{"formula": "triclinic BaSiB₂Se₆", "sg": "P1", "xc": "ML-r²SCAN", "distance to the next valence band [eV]": 0.15}
{"formula": "monoclinic Cs₂GeSe₂S", "sg": "C2/m", "xc": "ML-r2SCAN+rVV10", "distance to the next valence band [eV]": 0.01}
{"formula": "orthorhombic ZnWO₃F₂", "sg": "Cmcm", "xc": "ML-r²SCAN", "distance to the next valence band [eV]": 0.01}
{"formula": "rhombohedral Y₂Mg₂O₅", "sg": "R3m", "xc": "ML-r²SCAN", "distance to the next valence band [eV]": 0.06}
{"formula": "cubic BaCaAgSb", "sg": "F4̄3m", "xc": "ML-r2SCAN+rVV10", "distance to the next valence band [eV]": 1.53}
{"formula": "PbYO(AsO4)", "sg": "C2/c", "xc": "ML-r²SCAN", "distance to the next valence band [eV]": 0.17}
{"formula": "monoclinic In₂PbI₈", "sg": "C2/m", "xc": "ML-r2SCAN+rVV10", "distance to the next valence band [eV]": 0.06}
{"formula": "monoclinic VH₄Br₃N", "sg": "Pc", "xc": "ML-r²SCAN", "distance to the next valence band [eV]": 0.00}
{"formula": "orthorhombic SrLaGa₃O₇", "sg": "Cmm2", "xc": "ML-r²SCAN", "distance to the next valence band [eV]": 0.00}
{"formula": "trigonal ordered CaZn₀.₅Cd₀.₅I₄", "sg": "P3̄1m", "xc": "ML-r2SCAN+rVV10", "distance to the next valence band [eV]": 0.01}
{"formula": "triclinic La₁₇Sn₆VO₃₆", "sg": "P1", "xc": "ML-r²SCAN", "distance to the next valence band [eV]": 0.15}
{"formula": "monoclinic Ge₅H₄N₄O", "sg": "P2₁/c", "xc": "ML-r2SCAN+rVV10", "distance to the next valence band [eV]": 0.02}
{"formula": "monoclinic LaAg₄AsSeS", "sg": "C2/c", "xc": "ML-r2SCAN+rVV10", "distance to the next valence band [eV]": 0.13}
{"formula": "orthorhombic FrCsBr₂", "sg": "Amm2", "xc": "ML-r2SCAN+rVV10", "distance to the next valence band [eV]": 0.02}
{"formula": "monoclinic Cs₆AgCl₅", "sg": "C2/m", "xc": "ML-r2SCAN+rVV10", "distance to the next valence band [eV]": 2.03}
{"formula": "monoclinic CsLaGeSe₃", "sg": "P2₁/m", "xc": "ML-r2SCAN+rVV10", "distance to the next valence band [eV]": 0.39}
{"formula": "C5H7Hf3", "sg": "P212121", "xc": "ML-r2SCAN+rVV10", "distance to the next valence band [eV]": 0.00}
{"formula": "monoclinic C₁₂H₁₆Cl₄N₂Pd", "sg": "C2/m", "xc": "ML-r2SCAN+rVV10", "distance to the next valence band [eV]": 0.02}
{"formula": "cubic Na₂MoO₃(SeO₃)", "sg": "P2₁3", "xc": "ML-r²SCAN", "distance to the next valence band [eV]": 0.00}
{"formula": "K6Rb8NaTlBr16", "sg": "Pbca", "xc": "ML-r2SCAN+rVV10", "distance to the next valence band [eV]": 0.03}
{"formula": "HgPb2Br6", "sg": "C2/m", "xc": "ML-r2SCAN+rVV10", "distance to the next valence band [eV]": 0.04}
{"formula": "monoclinic CaH₂P₄O₁₂", "sg": "P2₁/c", "xc": "ML-r²SCAN", "distance to the next valence band [eV]": 0.00}
{"formula": "triclinic C₁₆H₁₂BrNOS", "sg": "P1̄", "xc": "ML-r2SCAN+rVV10", "distance to the next valence band [eV]": 0.04}
{"formula": "C16H10N4", "sg": "C2", "xc": "ML-r2SCAN+rVV10", "distance to the next valence band [eV]": 0.07}